Estimated by a model fitted to DFT

crystal	space group	case	functional	result
h-BN	P6₃/mmc, no. 194	oxygen–cobalt complex (Oᵢ–Coᵢ)	ML-estimated HSE06 hybrid DFT	binding energy of the complex ((Coᵢ–Oᵢ)⁻ formed from Coᵢ⁺ + Oᵢ²⁻, positive if bound) 3.26 eV
hafnium oxide (HfO₂)	Pca2₁, no. 29	hydrogen–lithium complex (Hᵢ–Li(Hf))	ML-HSE06 hybrid DFT	binding energy of the complex ((Li(Hf)–Hᵢ)⁺ formed from Li(Hf)⁰ + Hᵢ⁺, positive if bound) 0.83 eV
theta-Al2O3	C2/m	B on Al's site next to interstitial C	ML-predicted HSE06 hybrid DFT	binding energy of the complex ((B(Al)–Cᵢ)⁻ formed from B(Al)⁰ + Cᵢ⁻, positive if bound) 1.12 eV
Si-I	-	cobalt–selenium complex (Coᵢ–Se(Si))	surrogate HSE06 hybrid DFT	binding energy of the complex (Fermi level at the conduction band minimum, positive if bound) 0.63 eV
wurtzite AlN	-	scandium–manganese complex (Sc(Al)–Mn(Al))	estimated HSE06 hybrid DFT	binding energy of the complex (Fermi level in the middle of the gap, positive if bound) 0.07 eV
C	Fd-3m	Au on C's site next to interstitial Cr	estimated HSE06 hybrid DFT	binding energy of the complex ((Au(C)–Crᵢ)⁻ formed from Au(C)²⁻ + Crᵢ⁺, positive if bound) 5.54 eV
quartz (SiO₂)	P3₂21, no. 154	niobium–arsenic complex (Nb(Si)–As(Si))	ML-estimated HSE06 hybrid DFT	binding energy of the complex (Fermi level in the middle of the gap, positive if bound) 1.24 eV
hexagonal GaN	-	zirconium–scandium complex (Zr(Ga)–Sc(Ga))	estimated HSE06 hybrid DFT	binding energy of the complex (Fermi level at the valence band maximum, positive if bound) 0.09 eV
beta-Ga2O3	C2/m	Cu on Ga's site next to In on Ga's site	ML-estimated HSE06 hybrid DFT	binding energy of the complex ((Cu(Ga)–In(Ga))⁻ formed from Cu(Ga)⁻ + In(Ga)⁰, positive if bound) 0.04 eV
zinc-blende GaAs	F-43m	Sb on Ga's site next to interstitial Mn	ML-HSE06 hybrid DFT	binding energy of the complex (neutral defects, positive if bound) 0.31 eV
diamond-cubic Ge	Fd-3m, no. 227	zinc–tin complex (Zn(Ge)–Sn(Ge))	ML-predicted HSE06 hybrid DFT	binding energy of the complex ((Sn(Ge)–Zn(Ge))²⁻ formed from Sn(Ge)⁰ + Zn(Ge)²⁻, positive if bound) -0.08 eV
molybdenite (MoS₂)	P6₃/mmc, no. 194	lanthanum–chlorine complex (La(Mo)–Cl(S))	ML-HSE06 hybrid DFT	binding energy of the complex ((Cl(S)–La(Mo))⁻ formed from Cl(S)⁰ + La(Mo)⁻, positive if bound) 0.44 eV